A fitted model's guesses for possibly hypothetical materials

| compound | theory | remark | interfacial work of separation [J/m²] |
|---|---|---|---|
| Ta2N(10-10) [P-31m]/Cu3TaS4(100) [P-43m] | ML-r2SCAN+rVV10 | this method failed a lab check | 2.0 |
| Cmc21 Si2N2O(110) on Fm-3m CaO(100) | ML-r2SCAN+rVV10 | this method failed a lab check | 1.9 |
| AlSb(111)A [F-43m]/CaF2(111) [Fm-3m] | ML-r2SCAN+rVV10 | this method failed a lab check | 0.6 |
| TaB(001) [Cmcm]/YSe(100) [Fm-3m] | ML-r2SCAN+rVV10 | this method failed a lab check | 2.1 |
| InGaZnO4(11-20) [R3m]/Co2Si(101) [Pnma] | ML-r2SCAN+rVV10 | this method failed a lab check | 2.1 |
| ScPtSb(110) [F-43m]/Si(100) [Fd-3m], fit 4 | ML-r2SCAN+rVV10 | this method failed a lab check | 2.0 |
| Pd4S(100) [P-42_1c]/BeS(111)A [F-43m], fit 3 | ML-r2SCAN+rVV10 | this method failed a lab check | 1.9 |
| MoTe2(0001) [P6_3/mmc]/CuGaTe2(103) [I-42d] | ML-r2SCAN+rVV10 | this method failed a lab check | 0.2 |
| Cu2GeS3(010) [Cc]/CuAlTe2(110) [I-42d] | ML-r2SCAN+rVV10 | this method failed a lab check | 0.8 |
| Pm-3m ZrRu(110) on Pbam Bi2Al4O9(100) | ML-r2SCAN+rVV10 | this method failed a lab check | 2.2 |
| V3Sn(100) [Pm-3n]/Ag2F(01-11) [P-3m1] | ML-r2SCAN+rVV10 | this method failed a lab check | 2.7 |
| P63mc CdS(10-10) on Pa-3 FeS2(100) | ML-r2SCAN+rVV10 | this method failed a lab check | 0.7 |
| Im-3m Na(100) on F-43m InSb(100) | ML-r2SCAN+rVV10 | this method failed a lab check | 1.1 |
| Bi2Te3(0001) [R-3m]/Y6WO12(10-11) [R-3] | ML-r2SCAN+rVV10 | this method failed a lab check | 0.5 |
| PbTe(100) [Fm-3m]/Mo2N(001) [I4_1/amd] | ML-r2SCAN+rVV10 | this method failed a lab check | 1.6 |
| F-43m InP(110) on P63/mmc Cr2AlC(0001) | ML-r2SCAN+rVV10 | this method failed a lab check | 3.2 |
| P63/mmc Na3Sb(0001) on F-43m TmNiSb(110) | ML-r2SCAN+rVV10 | this method failed a lab check | 0.9 |
| PbSe(110) [Fm-3m]/CuRhO2(01-12) [R-3m] | ML-r2SCAN+rVV10 | this method failed a lab check | 1.0 |
| Pnma Sr2Sn(001) on Fm-3m TaC(100) | ML-r2SCAN+rVV10 | this method failed a lab check | 1.1 |
| HoAs(100) [Fm-3m]/GdScO3(100) [Pnma] | ML-r2SCAN+rVV10 | this method failed a lab check | 1.2 |
| YB4(110) [P4/mbm]/In2O3(110) [Ia-3] | ML-r2SCAN+rVV10 | this method failed a lab check | 3.2 |
| Ta4AlC3(0001) [P6_3/mmc]/GaF3(10-14) [R-3c] | ML-r2SCAN+rVV10 | this method failed a lab check | 2.4 |
| MgPd(100) [Pm-3m]/InSb(110) [F-43m] | ML-r2SCAN+rVV10 | this method failed a lab check | 2.1 |
| Pm-3m CsAu(110) on I-42d AgGaSe2(101), fit 2 | ML-r2SCAN+rVV10 | this method failed a lab check | 0.7 |
| Cmcm LaRh(010) on Pnma Sb2S3(101), fit 3 | ML-r2SCAN+rVV10 | this method failed a lab check | 2.0 |
| Cu3Sn(001) [Pmmn]/PmPo(100) [Fm-3m] | ML-r2SCAN+rVV10 | this method failed a lab check | 1.3 |
| PbS(100) [Fm-3m]/NbAu2(11-20) [P6/mmm] | ML-r2SCAN+rVV10 | this method failed a lab check | 1.7 |
| SrCN2(01-12) [R-3m]/KPrO2(10-14) [R-3m] | ML-r2SCAN+rVV10 | this method failed a lab check | 0.7 |
| LaPd3(110) [Pm-3m]/CaF2(110) [Fm-3m] | ML-r2SCAN+rVV10 | this method failed a lab check | 1.1 |
| SrTiO3(110) [Pm-3m]/ScNiBi(110) [F-43m] | ML-r2SCAN+rVV10 | this method failed a lab check | 1.7 |
| Fm-3m Cu(100) on P-31m Li2ZrF6(10-10) | ML-r2SCAN+rVV10 | this method failed a lab check | 0.3 |
| AlAs(110) [F-43m]/HoHg(111) [Pm-3m], fit 4 | ML-r2SCAN+rVV10 | this method failed a lab check | 1.8 |